* PdAu (space group P63/mmc), Pd migration by the interstitial mechanism, path: the easiest: ML-r2SCAN on a learned potential's paths migration barrier 0.43 eV
* CsPO3 (space group Pbcm, no. 57), diffusion of interstitial P, ion charge: 2, path: the easiest: ML-HSE06 on a learned potential's paths migration barrier 0.72 eV
* Y4Bi2S9 (space group P-3c1, no. 165), S vacancy hopping, path: the easiest: ML-r2SCAN+rVV10 on a learned potential's paths migration barrier 0.97 eV
* BaSnGe3O9 (space group P-6c2), Ba migration by the interstitial mechanism, charge: 2, path: the easiest: ML-r2SCAN on a learned potential's paths migration barrier 1.97 eV
* GaMo3N5 (space group P21/m), N migration by the vacancy mechanism, path: the easiest: ML-r2SCAN on a learned potential's paths migration barrier 1.98 eV
* AgBiCr2O8 (space group C2/m), Ag migration by the interstitial mechanism, charge: 1, path: the easiest: ML-r2SCAN on a learned potential's paths migration barrier 0.60 eV
* Ra5SrS6 (space group C2/m, no. 12), Ra vacancy hopping, ion charge: 2, path: the easiest: ML-r2SCAN on a learned potential's paths migration barrier 1.48 eV
* BaNb2O6 (space group Pbcn), O migration by the vacancy mechanism, charge: -2, path: the easiest: ML-r2SCAN on a learned potential's paths migration barrier 0.70 eV
* ordered Sn0.5Ge0.5MoSO8 (space group P-3, no. 147), O vacancy hopping, ion charge: -2, path: the easiest: ML-r2SCAN on a learned potential's paths migration barrier 1.10 eV
* Ag2MgGeS4 (space group Pmn21, no. 31), Ag vacancy hopping, ion charge: 1, path: the easiest: ML-r2SCAN on a learned potential's paths migration barrier 0.59 eV
* TbO(NO3) (space group Aem2), O migration by the vacancy mechanism, charge: -2, path: the easiest: ML-r2SCAN on a learned potential's paths migration barrier 0.61 eV
* La3InO6 (space group R-3, no. 148), diffusion of interstitial La, ion charge: 3, path: the easiest: ML-r2SCAN on a learned potential's paths migration barrier 1.18 eV